Values estimated by a neural network for possibly hypothetical materials (not calculations)

compound & symmetry & system & theory & remark & result \\
\hline
Cu2Al2Te3S & C2 & Mg on Al's site & ML-r²SCAN+rVV10 with HSE06 band edges & further charges may be stable & ε(0/-) − E$_{v}$ 0.05 eV \\
CaCoIrAs$_{2}$ & I$\bar{4}$m2, No. 119 & - & ML-r²SCAN & - & ΔH$_{f}$ -0.60 eV/atom \\
Mo$_{3}$Ba on amorphous hafnium silicate, with 7 interfacial O atoms per nm² & - & - & ML-r²SCAN & a learned potential made the glass; this method failed a lab check & WF_eff 3.61 eV \\
amorphous Ta$_{14}$Nb$_{8.4}$Hf$_{6}$Al$_{1.5}$O$_{70.1}$ & - & - & ML-r²SCAN+rVV10 & a learned potential made the glass & tensile modulus 90 GPa \\
LaYInGa & F-43m & (331) surface & ML-GGA-PBEsol & - & E$_{vac}$ − E$_{F}$ 3.32 eV \\
amorphous Fe68Ni20Ta12 & - & - & ML-r²SCAN & a learned potential made the glass; the modulus is about 15% above a fully relaxed glass's & tensile modulus 148 GPa \\
amorphous Al–Y–O–N (41.7 at.% Al, 2.2 at.% Y, 36.4 at.% O and 19.6 at.% N) & - & - & ML-r²SCAN & a learned potential made the glass & formation energy per atom -2.42 eV/atom \\
PbCd2HfO6 & P21/c & - & ML-r²SCAN & - & ΔH$_{f}$ -1.93 eV/atom \\
NbIr$_{3}$–gallium antimonide (001) interface & - & - & ML-r²SCAN & - & interface energy 1.13 J m⁻² \\
LaAl0.25In0.75O3/BaSn0.5Ge0.5O3 on PbSnO3(001) & - & - & an ML model of a dielectric-dependent hybrid + SOC & this method failed a lab check & hole barrier from the first layer into the second layer 0.25 eV \\
amorphous InSbBS (atomic ratio In:Sb:B:S = 12:12:7:69) & - & - & ML-r²SCAN+rVV10 & a learned potential made the glass & mass per unit volume 3.35 g cm⁻³ \\
amorphous Al$_{25.9}$Si$_{5}$Hf$_{4.6}$La$_{2.7}$O$_{61.9}$ & - & - & ML-r²SCAN+rVV10 & a learned potential made the glass & tensile modulus 130 GPa \\
YZrS (0 0 1) surface & P4/nmm, No. 129 & - & an ML model of the study of adsorption in HSE06+D4 (starting from r²SCAN's structures) & - & energy of adsorption of hydrogen from D4-corrected HSE06 -0.26 eV \\
Sc$_{4}$GaC$_{2}$S (0001) surface & P$\bar{6}$m2, No. 187 & - & ML-r²SCAN & - & E$_{surf}$ 1.39 J m⁻² \\
amorphous SiO2/HfO2 with an oxide layer of 75% Lu and 25% In & - & - & ML-r²SCAN & a learned potential made the glass; this method failed a lab check; the HfO2 is largely crystalline & gate threshold voltage shift -0.193 V \\
crystalline aluminum nitride on amorphous hafnium silicate & - & - & ML-r²SCAN & a learned potential made the glass; this method failed a lab check & WF_eff 4.09 eV \\
CsW$_{3}$Sb$_{3}$ (11$\bar{2}$0) surface & P6$_{3}$/m, No. 176 & - & ML-r²SCAN+rVV10 & - & E$_{vac}$ − E$_{F}$ 3.52 eV \\
amorphous Zn81Ge12Ta7 oxide & - & - & ML-r²SCAN with HSE06's shift & a learned potential made the glass; this method failed a lab check & predicted Tauc-plot optical bandgap 2.89 eV \\
Cd$_{2}$Ta$_{2}$O$_{7}$ & C2/m, No. 12 & O self-interstitial (O$_\text{i}$), at the allowed chemical potentials that minimize its formation energy & ML-r²SCAN with HSE06 band edges & further charges may be stable & energy of defect formation with the Fermi level at the gap centre 1.91 eV \\
Hg2Cd3SeS4 & Imm2 & - & ML-HSE & - & predicted band gap E$_{g}$ 1.06 eV \\
Ni$_{5}$Ge$_{3}$(100)/tantalum pentoxide (110) stack & - & - & ML-r²SCAN+rVV10 with HSE06 band edges & this method failed a lab check & n-SBH 1.60 eV \\
InAs$_{5}$O$_{9}$ & P$\bar{3}$, No. 147 & - & ML-r²SCAN+rVV10, quasi-harmonic to first order & - & r2SCAN-calculated average linear thermal expansivity at room temperature 12.9 10⁻⁶/K \\
Cmcm HfGe2(001) on Pnma Sb2S3(100) & - & - & ML-r²SCAN+rVV10 with HSE06 band edges & this method failed a lab check & n-SBH 0.46 eV \\
K2SrNpF8 & I-4m2 & - & ML-r²SCAN & - & ΔH$_{f}$ -3.80 eV/atom \\